Rough figures, taken from calculations and perturbed at random

Within approximate HSE, a Sr-for-Hf substitution complexed with a Mg-for-Hf substitution in hafnium oxide [Pca2₁] (remark: the host may rearrange around Mg_Hf–Sr_Hf(0); the host may rearrange around Mg_Hf–Sr_Hf(-2)) is found to have an E(0/2-) - E_VBM of 1.43 eV.